Estimated by a model fitted to DFT

ZnTe (zinc telluride), complex of a Se-for-Te substitution and a Zr-for-Zn substitution by ML-predicted HSE06 hybrid DFT -> complex binding energy (positive means attraction) for Se_Te^{×} + Zr_Zn^{••} → (Se_Te–Zr_Zn)^{••} 0.12 eV
cuprite cuprous oxide, complex of a Hf-for-Cu substitution and a Si-for-O substitution by ML-HSE06 hybrid DFT -> complex binding energy (positive means attraction) for Hf_Cu^{•} + Si_O^{×} → (Hf_Cu–Si_O)^{•} 0.31 eV
Ge (germanium), complex of substitutional S and O in an interstitial position by surrogate HSE06 hybrid DFT -> complex binding energy (positive means attraction) for S_Ge^{•} + O_i^{×} → (S_Ge–O_i)^{•} 0.47 eV
bixbyite indium oxide (space group Ia-3, cubic), complex of a Na-for-In substitution and a Na-for-In substitution by ML-predicted HSE06 hybrid DFT -> complex binding energy (positive means attraction) for Na_In′′ + Na_In′ → (Na_In–Na_In)′′′ -0.17 eV
ZnO (zinc oxide), complex of an In-for-Zn substitution and a Mg-for-Zn substitution by surrogate HSE06 hybrid DFT -> complex binding energy (positive means attraction) for In_Zn^{•} + Mg_Zn^{×} → (In_Zn–Mg_Zn)^{•} -0.01 eV
α-alumina, complex of a Li-for-Al substitution and Li in an interstitial position by estimated HSE06 hybrid DFT -> complex binding energy (positive means attraction) for EF = Ev + Eg/2 1.53 eV
ZnSe (zinc selenide), complex of an In-for-Zn substitution and an O-for-Se substitution by surrogate HSE06 hybrid DFT -> complex binding energy (positive means attraction) for In_Zn^{•} + O_Se^{×} + 2 e⁻ → (In_Zn–O_Se)′ 0.23 eV
monoclinic zirconia, complex of a Sr-for-Zr substitution and a W-for-Zr substitution by ML-estimated HSE06 hybrid DFT -> complex binding energy (positive means attraction) for EF = Ev + Eg/2 1.13 eV
4H-silicon carbide, complex of a Cl-for-Si substitution and H in an interstitial position by surrogate HSE06 hybrid DFT -> complex binding energy (positive means attraction) for EF = Ev + Eg/2 1.83 eV
GaN (gallium nitride), complex of a Fe-for-Ga substitution and a Mn-for-Ga substitution by estimated HSE06 hybrid DFT -> complex binding energy (positive means attraction) for neutral defects 0.22 eV
cubic diamond (carbon), complex of substitutional As and Li in an interstitial position by ML-predicted HSE06 hybrid DFT -> complex binding energy (positive means attraction) for EF = Ev + Eg/2 -0.92 eV
beta-Ga2O3 (space group C2/m), As on O's site next to Sn on Ga's site by estimated HSE06 hybrid DFT -> complex binding energy (positive means attraction) for EF = Ev + Eg/2 -0.22 eV
HfO2 (space group Pca21), Br on O's site next to interstitial Mn by ML-HSE06 hybrid DFT -> complex binding energy (positive means attraction) for Br_O^{•} + Mn_i^{×} → (Br_O–Mn_i)^{•} 0.23 eV
zircon (ZrSiO4), complex of a Zr vacancy and Mn in an interstitial position by estimated HSE06 hybrid DFT -> complex binding energy (positive means attraction) for V_Zr^{×} + Mn_i^{•••} → (V_Zr–Mn_i)^{•••} 4.47 eV
low quartz (silica), complex of a Hf-for-Si substitution and a Sc-for-Si substitution by ML-estimated HSE06 hybrid DFT -> complex binding energy (positive means attraction) for Hf_Si^{×} + Sc_Si′ → (Hf_Si–Sc_Si)′ -0.19 eV
HfSiO4 (hafnium silicate) (space group I41/amd, tetragonal), complex of a Cd-for-Si substitution and a Sr-for-Si substitution by ML-HSE06 hybrid DFT -> complex binding energy (positive means attraction) for Cd_Si′′ + Sr_Si^{×} → (Cd_Si–Sr_Si)′′ 0.65 eV